Estimates, from a fitted model

Here we consider TmBPt3 (Pm-3m), which has an ML-estimated volume per atom V₀ of 14.65 Å³.
Here we consider GaH4O2F3, which has an ML-estimated volume per atom V₀ of 8.79 Å³.
Here we consider Cs3Au2Cl11, which has an ML-estimated volume per atom V₀ of 29.7 Å³.
Here we consider Sm3Al5O12, which has an ML-estimated volume per atom V₀ of 10.84 Å³.
Here we consider CsHgP0.15As0.85Se3, which has an ML-estimated volume per atom V₀ of 31.9 Å³.
Here we consider Co2S11Te2V2, which has an ML-estimated volume per atom V₀ of 19.56 Å³.
Here we consider KNbSi3O9 (P-6c2), which has an ML-estimated volume per atom V₀ of 14.18 Å³.
Here we consider Ni2As9P3Br2O9, which has an ML-estimated volume per atom V₀ of 21.1 Å³.
Here we consider LiAsSe6N4O2F6, which has an ML-estimated volume per atom V₀ of 20.1 Å³.
Here we consider Cl6RbTa, which has an ML-estimated volume per atom V₀ of 28.5 Å³.